{"compound": "Ra4BaO5", "space_group": "R-3m", "method": "ML-r2SCAN+rVV10", "E_form [eV/atom]": -2.66}